Estimates for ideal, clean interfaces

With estimated r2SCAN+rVV10, we obtain for a LaPb3(100) [Pm-3m]/Nb2C(100) [Pnma] junction a work of separation of 2.4 J/m^2.
Calculations on a LiPd(10-11) [P-6m2]/YSi2(10-11) [P6/mmm] junction with estimated r2SCAN+rVV10 yield a work of separation of 2.2 J/m^2.
Calculations on a Pd13Te3(111) [Fd-3m]/HoHg(111) [Pm-3m] junction with estimated r2SCAN+rVV10 yield a work of separation of 3.8 J/m^2.
Calculations on a KBr(110) [Fm-3m]/Pb2O3(100) [P21/c] junction with estimated r2SCAN+rVV10 yield a work of separation of 0.4 J/m^2.